Machine-learning estimates, not calculations

Task: estimate the estimated HSE06 result for one Be atom in place of a host Ge atom with the N-on-O substitution as its nearest neighbour in rutile GeO2 in P42/mnm (remark: shallow levels aren't counted).
Answer: thermodynamic charge transition level (-2/-3) from the valence band 3.59 eV

Task: estimate the ML-estimated HSE06 result for Sb on W's site next to a vacancy of W in bulk 2H-WSe2 (remark: shallow levels aren't counted).
Answer: E(-2/-3) − E_VBM 1.28 eV

Task: estimate the ML-predicted HSE06 result for a complex of nitrogen at an oxygen site and tantalum at a silicon site in zircon, ZrSiO4 (remark: shallow levels aren't counted).
Answer: location of ε(+1/0) above the valence band edge 1.8 eV

Q: What does ML-predicted HSE06 give for the S_C-O_i complex in C in Fd-3m (remark: shallow levels aren't counted)?
A: The transition level for 0/-1 relative to the VBM is 4.59 eV.

Q: What does estimated HSE06 give for Al on Hf's site next to a vacancy of Hf in HfZrO4 in Pc (an ordered alloy) (remark: shallow levels aren't counted)?
A: The E(0/-1) − E_VBM is 1.22 eV.

Q: What does surrogate HSE06 give for one Ge atom in place of a host Ga atom in the first coordination shell of the Na interstitial in zinc-blende GaAs (remark: shallow levels aren't counted)?
A: The transition level above valence band (+2/0) is 1.19 eV.

Task: estimate the ML-estimated HSE06 result for the 1NN complex of substitutional F on the C site with the Li_i defect in 4H-SiC (remark: shallow levels aren't counted).
Answer: position of the +1/0 level above the VBM 2.25 eV

Task: estimate the ML-HSE06 result for one F atom in place of a host As atom directly beside one Nb atom in place of a host B atom in zinc-blende BAs (remark: shallow levels aren't counted).
Answer: thermodynamic -1/-2 level above the valence band 1.7 eV